Estimates, from a fitted model

Table. ML-estimated forbidden gap [eV].
Tl3MnCl5 is 3.8
Fe1.93Ti0.07O3 is 2.2
Ni0.1Ru0.9S1.96 is 1.1
FeMoAsS7 is 1.3
KRbH2 is 4.7
Bi0.39In1.61Se3 [#166] is 1.2
CaZrO0.43S2.57 is 2.4
Al0.07Ga1.93S3 [#12] is 3.0
Cs3Nb2LaSe11 is 1.5
TlSiAl3Se7 is 2.8
Cs3Ge2Br11 is 2.5
FeBi(SO3)3 is 2.6
K2Sr(SO3)2 is 5.9
ZnCr2Se3.8S0.2 is 1.3
Er1.99Ho0.01Se2S is 2.2
Fe2V2IO9 is 1.8
La8Ti3ZnSb2O24 is 3.5
Mg(NH3)2Br2 is 5.6
Ba2GeSe2S2 is 2.7
As0.9Sb0.1F5 is 6.9
Zn0.36Mn0.64GeN2 is 2.6
GaBiBr6 is 2.7
Mo0.79W0.21F6 is 4.6
Cs2SBr6 [#225] is 2.2